Machine-learning estimates, not calculations

## BaNbO3 (100) [Pm-3m] on top of YP (100) [Fm-3m]
ML-estimated r2SCAN+rVV10 results
interface separation energy: 1.8 J m-2

## Im-3m Cr(100) on Fm-3m Th(110)
ML-estimated r2SCAN+rVV10 results
interface separation energy: 2.4 J m-2

## Pm-3m ScRh3(100) on Fd-3m SrPd2(111)
ML-estimated r2SCAN+rVV10 results
interface separation energy: 2.6 J m-2

## V (100) [Im-3m] on top of AlB2 (10-12) [P6/mmm]
ML-estimated r2SCAN+rVV10 results
interface separation energy: 5.2 J m-2

## Co2MnSi (110) [Fm-3m] on top of Bi (01-12) [R-3m]
ML-estimated r2SCAN+rVV10 results
interface separation energy: 1.7 J m-2

## MgF2 (101) (rutile type)/CoAl (110) interface
ML-estimated r2SCAN+rVV10 results
remark: this method failed a lab check: a work of adhesion's change between two substrates
work of interfacial separation per unit area: 0.6 J m-2

## BeAl2O4 (100) (olivine type)/Ta (110) interface
ML-estimated r2SCAN+rVV10 results
remark: this method failed a lab check: a work of adhesion's change between two substrates
work of interfacial separation per unit area: 2 J m-2

## C2/c ZnSiO3(110) on Fd-3m Si(110)
ML-estimated r2SCAN+rVV10 results
interface separation energy: 1.5 J m-2